Output of a DFT surrogate for known or invented materials:

formula & space group & case & method & electron band mass [m₀] \\
\hline
UTeAu$_{4}$O$_{12}$ & P$\bar{1}$, triclinic & - & ML-r2SCAN & 3 \\
CsRbSe & Pnma, orthorhombic & - & ML-r2SCAN+rVV10 & 0.3 \\
Tl$_{2}$Hg$_{3}$Te$_{4}$ & C2/c, monoclinic & - & ML-r2SCAN & 0.26 \\
Li2HfSnS4 & I-42m & - & ML-HSE06 with spin-orbit coupling where it matters, over all directions & 0.6 \\
RaAlGaNiF₁₀ & P3̄m1 & - & ML-r2SCAN & 25 \\
K3Rb2Bi5S10 & Pnma & carriers: electrons & ML-HSE06 with spin-orbit coupling where it matters & 0.5 \\
CsLiHfO$_{3}$ & Cmcm, orthorhombic & - & ML-r2SCAN & 0.8 \\
BaZnCo$_{2}$F$_{8}$ & P$\bar{1}$, triclinic & - & ML-r2SCAN+U+rVV10 & 0.6 \\
MgPb(SO$_{4}$)$_{3}$ & R3c, rhombohedral & - & ML-r2SCAN & 0.9 \\
Zn2ThO4 & P1 & - & ML-r2SCAN & 0.4 \\
Sr$_{2}$Hf$_{4}$ZrO$_{12}$ & Pna2$_{1}$, orthorhombic & - & ML-r2SCAN & 1.8 \\
SrSn$_{2}$F$_{6}$ & C2/c, monoclinic & - & ML-r2SCAN & 1.1 \\
Ga$_{2}$AlVO$_{6}$ & C2/c, monoclinic & - & ML-r2SCAN+U & 19 \\
NH$_{4}$GeBO$_{4}$ & Pna2$_{1}$, orthorhombic & - & ML-r2SCAN & 0.5 \\
Ba$_{2}$GdO$_{3}$Br & P4/nmm, tetragonal & - & ML-r2SCAN & 0.6 \\
ZnSnS2 & P63mc & - & ML-r2SCAN+rVV10 & 0.4 \\
BaTiS$_{3}$ & Cc, monoclinic & - & ML-r2SCAN & 0.8 \\
RuTa$_{2}$O$_{7}$ & P1, triclinic & - & ML-r2SCAN & 1.8 \\
Cu$_{4}$HfO$_{4}$ & P2/c, monoclinic & - & ML-r2SCAN & 1.0 \\
Hf$_{2}$ZrAu$_{4}$Te$_{4}$ & I$\bar{4}$2m, tetragonal & - & ML-r2SCAN & 0.6 \\
C$_{32}$O$_{16}$Cl$_{2}$SiN$_{8}$ & P$\bar{1}$, triclinic & - & ML-r2SCAN+rVV10 & 5 \\
ordered Rb$_{1.5}$Cs$_{0.5}$Po & P$\bar{4}$m2, tetragonal & - & ML-r2SCAN+rVV10 & 0.27 \\
La7Ga14Bi3O36 & P-1 & - & ML-HSE06 with spin-orbit coupling where it matters, over all directions & 1.7 \\
C$_{13}$H$_{9}$N$_{5}$O$_{5}$Zn & C2/c, monoclinic & - & ML-r2SCAN+rVV10 & 7 \\